Properties predicted by machine learning for known or invented materials:

MgV₃(SO₄)₆ in P1, no. 1 | ML-r²SCAN+U | frequency of the highest longitudinal optical (LO) mode at the Γ point 1318 cm⁻¹